Estimates, from a fitted model

# ML-estimated ionization energy [eV]; ML-estimated band gap [eV]; ML-estimated volume per atom [Å³]
Sm0.3Y0.7N (samarium yttrium nitride): 3.63 1.58 14.83
In7S10: 6.95 2.04 23.3
K3Er2Br9: 7.20 4.89 33.8
NiBi3Br11 (nickel bismuth bromide): 7.22 1.94 32.3
Tl3BiS3 (thallium bismuth sulfide): 5.04 1.44 27.5
Nd2Se2Te: 5.57 1.75 30.0
Be2Ga3I13 (beryllium gallium iodide): 6.65 3.24 38.9
Ba0.98La0.02SnO3 (barium lanthanum tin oxide): 6.64 3.40 13.95
MnCuSeF: 5.04 2.23 15.80
IF: 7.48 2.18 25.2
SrZn2Cd9P8 (strontium zinc cadmium phosphide): 4.92 1.06 22.1
Cr4O11 (chromium oxide): 8.65 1.24 14.53
Rb3RuBr3Cl3: 5.82 1.58 32.0
ZnCo3Se4 (zinc cobalt selenide): 5.80 1.40 19.75
TeI2: 5.75 1.48 40.2
Cd(CGa)2 (Pn-3m): 4.71 1.43 13.51